Product: ZnAgPS$_{2.4}$Se$_{1.6}$
ML-estimated bandgap: 2.2 eV
Product: Ba(AsSe$_2$)$_2$ (C2/m)
ML-estimated bandgap: 1.7 eV
Product: CuBrF
ML-estimated bandgap: 2.4 eV
Product: TiO$_3$
ML-estimated bandgap: 2.0 eV